ML-HSE predicts that orthorhombic ZnFeF₄ (space group Cmmm, No. 65) has an optical dielectric constant of 2.32.

ML-r²SCAN predicts that trigonal RbHgScF₆ (space group P312, No. 149) has an optical dielectric constant of 2.16.

ML-HSE predicts that monoclinic KLiO (space group P2₁/c, No. 14) has an optical dielectric constant of 2.70.

ML-r²SCAN gives Nb2Mo2O11 (space group R-3m) an optical dielectric constant of 4.68.

ML-HSE06, on the structure from r²SCAN+U gives triclinic V₆Sb₄Mo₂Cl₁₂O₁₅ (space group P-1, No. 2) an optical dielectric constant of 4.15.

ML-HSE predicts that rhombohedral Cu₃NbSeS₃ (space group R3m, No. 160) has an optical dielectric constant of 5.73.

ML-HSE06, on the structure from r²SCAN gives SrMnS2 (space group F222) an optical dielectric constant of 4.87.

ML-HSE predicts that orthorhombic Sr₃FeRhO₆ (space group Fmm2, No. 42) has an optical dielectric constant of 4.52.

ML-HSE predicts that trigonal BaAmRuO₆ (space group P312, No. 149) has an optical dielectric constant of 5.37.

ML-HSE predicts that rhombohedral Ac₃TiO₆ (space group R-3, No. 148) has an optical dielectric constant of 4.02.

ML-r²SCAN+U and HSE06 gives monoclinic Li₃C₇O₁₄ (space group Cc, No. 9) an optical dielectric constant of 2.38.

ML-r²SCAN predicts that NaAu(IO3)4 (space group P1) has an optical dielectric constant of 4.06.